Machine-learning estimates, not calculations

Calculations on Fd-3m YIr2(110) on Pm-3n Nb3Au(100) with estimated r2SCAN+rVV10 yield a work of separation of 4.86 J/m².